Predictions of a model fitted to DFT for real and hypothetical materials

CoPdAs in P4/nmm, no. 129 was studied in ML-r²SCAN, where its vibrational Helmholtz energy A_vib at 100 K equals 28.3 meV per atom.

Li2SbNbO6 in P-1, no. 2 was studied in ML-r²SCAN + spin-orbit coupling, where its spin splitting ΔEVB equals 0.00 meV.

La3YZr4O14 in R-3m was studied in ML-r²SCAN, where its hole effective mass in the ab plane equals 1.82 m_e.

Within ML-HSE, AlSnSbO6 in P-31c is found to have a below-bandgap Fresnel reflectance of 0.102.

MnPa(SeO4)3 in R3c, no. 161 was studied in ML-r²SCAN+U and HSE06, where its strongest IR peak position equals 752 cm-1.

Within ML-HSE, NbOIBr2 in C2, no. 5 is found to have an estimated Eg (direct) of 2.06 eV.

Within ML-r²SCAN, La2Mo2Si2C in C2/m, no. 12 is found to have a V/N of 19.6 Å^3/atom.

Eu2IrH4 in I4/mmm, no. 139 was studied in ML-r²SCAN, where its unscreened free-electron (Drude) plasma energy equals 1.55 eV.

Within ML-r²SCAN+rVV10, Y8AuGa3Te4 in R-3m, no. 166 is found to have a mean imaginary part of the interband dielectric function from 800 to 2500 nm of 22.4.

Ba4Sb3 in I-43d, no. 220 was studied in ML-r²SCAN+rVV10, where its lowest bulk plasmon energy equals 9.9 eV.

Within ML-r²SCAN+U shifted to the HSE06 gap, CaCo2F6 in P-31m, no. 162 is found to have an Abbe's number of 79.

TiMnPt6 in P4/mmm was studied in ML-r²SCAN+rVV10, where its magnetization M equals 0.624 Bohr magnetons per atom.